Q: What does ML-r²SCAN+rVV10 give for the (110) surface of CdHgSn2P4 [I-4]?
A: The surface formation energy is 0.79 J/m2.